Estimates from a network trained on simulations for real and hypothetical materials:

compound	method	remark	electron barrier [eV]
RhO2 on AlN(10-10)	ML-r²SCAN with HSE06 band edges	this method failed a lab check	3.80
CuZn/Ge(110) contact	ML-r²SCAN with HSE06 band edges	this method failed a lab check	0.57
HfZn2 on F-terminated diamond(110)	ML-r²SCAN with HSE06 band edges	this method failed a lab check	0.57
ScPt₃/Ge(111) contact	ML-r²SCAN with HSE06 band edges	this method failed a lab check	0.63
TiRh₃/α-Ga₂O₃(0001) contact	ML-r²SCAN with HSE06 band edges	this method failed a lab check	0.62
MgGa₂/Si(111) contact, with C segregated at the interface	ML-r²SCAN with HSE06 band edges	this method failed a lab check	0.49
Ag₃Sn/β-Ga₂O₃(001) contact	ML-r²SCAN with HSE06 band edges	this method failed a lab check	1.05
TiN on Si(110)	ML-r²SCAN with HSE06 band edges	this method failed a lab check	0.47
V5Si3 on SiGe(110)	ML-r²SCAN with HSE06 band edges	this method failed a lab check	0.65
Gd3Si5 on GaP(001)	ML-r²SCAN with HSE06 band edges	this method failed a lab check; 4f levels left out	0.93
RhBi2 on AlGaSb2(110)	ML-r²SCAN with HSE06 band edges	this method failed a lab check	0.53
ScIr/6H-SiC(0001) contact	ML-r²SCAN with HSE06 band edges	this method failed a lab check	1.13